Surrogate-model predictions for materials that may not exist.

Within ML-r²SCAN, crystalline Hf3FeN4 in contact with a-ZrO2, with 4.5 O/nm² at the interface (remark: a learned potential made the glass; this method failed a lab check) is found to have an effective metal work function of 4.10 eV. Within ML-r²SCAN, CrSi3 in contact with a-ZrO2 (remark: a learned potential made the glass; this method failed a lab check) is found to have an effective metal work function of 3.92 eV. largely disordered Ca3Ir on amorphous ZrO2 was studied in ML-r²SCAN (remark: a learned potential made the glass; this method failed a lab check), where its effective metal work function equals 3.51 eV. Within ML-r²SCAN, crystalline Ta3Pd in contact with a-Al2O3 (remark: a learned potential made the glass; this method failed a lab check) is found to have an effective metal work function of 4.09 eV. Within ML-r²SCAN, Mg3Os in contact with a-SiO2 (remark: a learned potential made the glass; this method failed a lab check) is found to have an effective metal work function of 3.25 eV. Os3Ir in contact with a-SiO2 was studied in ML-r²SCAN (remark: a learned potential made the glass; this method failed a lab check), where its effective metal work function equals 4.64 eV. largely disordered Y in contact with a-HfSiO4, with 2 O/nm² at the interface was studied in ML-r²SCAN (remark: a learned potential made the glass; this method failed a lab check), where its effective metal work function equals 3.64 eV. Within ML-r²SCAN, Mo3Cd in contact with a-HfO2, with 2 O/nm² at the interface (remark: a learned potential made the glass; this method failed a lab check) is found to have an effective metal work function of 4.15 eV.